# Estimates from a network trained on simulations for possibly hypothetical materials (not calculations)

Formula	Symmetry	Theory	Electron effective mass [m_e]
Na2(BH4)Cl	P4/nbm	ML-r²SCAN+rVV10	0.57
C8H11N4NaO8	#2	ML-r²SCAN+rVV10	9.1